{"formula": "Na3YS6", "sg": "P-6", "xc": "ML-r2SCAN+rVV10 and r2SCAN", "largest shear piezoelectric strain coefficient [pC/N]": 7.2}
{"formula": "CrTi3Te8 (chromium titanium telluride)", "sg": "C2/m", "xc": "ML-DFT-r2SCAN", "N(EF) [per eV per atom]": 0.312}
{"formula": "Mg3Mn2Fe3Ge20Pt2", "sg": "P4mm", "xc": "ML-DFT-r2SCAN", "net magnetic moment μ [Bohr magnetons per atom]": 0.001}
{"formula": "Au-Mg-Ga compound Au4Mg4Ga3", "sg": "Immm", "xc": "ML-DFT-r2SCAN", "percentage of solar radiation absorbed by an opaque slab [%]": 21.9}
{"formula": "Zr-Nb-Pd compound Zr4NbPd3", "sg": "P4/mmm", "xc": "ML-DFT-r2SCAN", "R at λ = 450 nm [%]": 44.1}
{"formula": "CaZn2CrN4 (calcium zinc chromium nitride)", "sg": "Pmn21", "xc": "ML-r2SCAN with spin–orbit coupling", "hole-band spin splitting [meV]": 0.02}
{"formula": "Sn(101) on YB12(100)", "xc": "ML-r2SCAN+rVV10", "ΔΦ (Sn relative to YB12) [eV]": -0.68}
{"formula": "Ge9O29Ti3", "sg": "P42/m", "xc": "ML-r2SCAN+U", "Pugh ratio (K/G)": 1.96}